# ML estimates for real and hypothetical materials (not simulated directly)

ML-r2SCAN+rVV10 run on nickel telluride NiTe3 (space group P2/m, No. 10) finished: heat of formation = -0.11 eV atom⁻¹
an ML model of a dielectric-dependent hybrid+SOC run on NaSbO3/BaTiO3 heterojunction grown on NdGaO3(001) (remark: this method failed a lab check) finished: ΔE_v (first layer relative to the second layer) = -1.26 eV
ML-r2SCAN run on LaRe2AsY (space group Cmcm), As and Re on each other's sites, charge: 0 finished: close anti-site pair energy = 2.26 eV
ML-r2SCAN+rVV10 run on glassy Y/Ti-doped P2O5 (10 cation % Y and 9 cation % Ti) (remark: a learned potential made the glass) finished: Young's modulus E = 59 GPa
ML-r2SCAN run on Al8SbSi7 (space group P2_1, No. 4) finished: compression modulus = 79 GPa
ML-HSE06 run on lutetium molybdenum fluoride LuMoF6 (space group R-3, No. 148), (01-12)-oriented surface, from the bulk band edges finished: ionization potential = 7.41 eV
ML-r2SCAN+rVV10 run on Ca3Ti2Ni7P11 (space group P3m1) finished: estimated bandgap = 0.00 eV
an ML model of the study of a defect (r2SCAN, against HSE06's band edges, with one trapped carrier's self-interaction removed) run on zinc titanium oxide Zn2TiO4 (space group Pnma, No. 62), fluorine in an interstitial position (remark: further charges may be stable) finished: defect formation energy for a midgap Fermi level, minimized over the allowed atomic chemical potentials = 1.36 eV
ML-r2SCAN+rVV10 run on glassy indium-gallium-selenium-sulfur (12 at.% In, 10 at.% Ga, 22 at.% Se and 56 at.% S) (remark: a learned potential made the glass) finished: energy of formation = -0.27 eV atom⁻¹
ML-HSE06+SOC run on In0.0625Al0.9375As0.5625P0.4375/Zn0.75Cd0.25S0.4375Se0.5625 heterojunction grown on GaAs0.6875P0.3125(110) (remark: this method failed a lab check) finished: ΔE_v (first layer relative to the second layer) = 0.53 eV
ML-r2SCAN+rVV10 run on Cu(111) on Ni2Si(101) (Co2Si structure) (remark: this method failed a lab check) finished: work of separation = 3.46 J/m^2
ML-r2SCAN+rVV10 with HSE06 band edges run on Pt(111) on top of CaZrO3(001) (orthorhombic perovskite structure) finished: Schottky barrier Φ_n = 2.64 eV
ML-r2SCAN and r2SCAN+rVV10 run on silver tantalum fluoride AgTaF6 (space group Ia-3, No. 206) finished: electronic dielectric constant = 2.38
ML-HSE06 run on ordered Ba0.5Sr0.5Tl2Cu2O6 (space group P2_1, No. 4) finished: electronic dielectric constant = 5.56
ML-r2SCAN+rVV10 run on Li2PoS3 (space group P2_1/c, No. 14), (012)-oriented surface, from the bulk band edges finished: ionization potential = 5.51 eV
ML-r2SCAN+rVV10 run on ordered MgGa2Te1.5S2.5 (space group I4_1md, No. 109), (101)-oriented surface, from the bulk band edges finished: ionization potential = 5.94 eV
ML-r2SCAN with HSE06 band edges run on Ni5Ga3 on Si(111), with segregated In (remark: this method failed a lab check) finished: Schottky barrier Φ_n = 0.54 eV
ML-r2SCAN run on Sc2CoZn8 (space group C2/m) finished: bare plasma frequency ω_pl = 3.21 eV
ML-r2SCAN run on Na4In3AlS8 (space group Amm2) finished: effective mass of electrons = 0.35 m_0
ML-r2SCAN run on In (space group I4/mmm, No. 139), isolated B impurity finished: enthalpy of solution from the pure element = 2.51 eV
ML-r2SCAN run on barium strontium vanadium oxide BaSr2V2O8 (space group R-3, No. 148), (01-12)-oriented surface, from the bulk band edges finished: ionization potential = 6.55 eV
ML-r2SCAN run on Y2Si3GeRu5Pt4 (space group Cmmm, No. 65), (010)-oriented surface finished: E_surf = 1.76 J/m^2
ML-r2SCAN run on MnAl7Ta8O31F (space group Pm, No. 6), (101)-oriented surface finished: E_surf = 1.23 J/m^2
ML-r2SCAN run on La-Co-Zn compound La4CoZn (space group F-43m, No. 216) finished: heat of formation = -0.12 eV atom⁻¹
ML-r2SCAN run on glassy Si-doped La2O3 (19 cation % Si) (remark: a learned potential made the glass) finished: static relative permittivity = 22.3
ML-r2SCAN+U run on LiFe(CrO4)2 (space group C2/m, No. 12) (remark: without LO-TO splitting) finished: top zone-centre optical mode = 1017 cm⁻¹
ML-r2SCAN run on ScSeS (space group P-6m2) finished: heat of formation = -1.58 eV atom⁻¹
an ML model of a learned potential run on amorphous Si12Ge11Sb12Te30S35 finished: density ρ = 3.87 g/cm³
ML-r2SCAN with HSE06 band edges run on dysprosium oxide Dy2O3 (space group C2/m, No. 12), hafnium at the dysprosium position, at the chemical potential limit most favorable to the defect (remark: further charges may be stable) finished: energy of defect formation with the Fermi level at the gap centre = -1.38 eV
ML-HSE06 run on indium arsenide InAs (space group P6_3mc, No. 186), titanium at the indium position (remark: further charges may be stable) finished: acceptor ionization energy (0/-) = 0.73 eV
ML-r2SCAN run on YGaPb8 (space group Cmmm) finished: electrical resistivity at 300 K = 46 μΩ cm
ML-HSE06+SOC run on InxAl1−xP (x = 0.125)/AlAs1−xPx (x = 0.375) heterojunction grown on GaSb(001) (remark: this method failed a lab check) finished: ΔE_c (second layer relative to the first layer) = 0.06 eV